Neural-network predictions for materials that may not exist (not calculations):

Calculations on Ga15Si27S58 glass with an ML model of a learned potential yield a mass density ρ_m of 2.26 g/cm3.
With ML-r²SCAN+rVV10, we obtain for 39.9Ta2O5-39.2SiO2-21TiO2 glass (mol%) (remark: a learned potential made the glass) a formation energy of -3.04 eV atom⁻¹.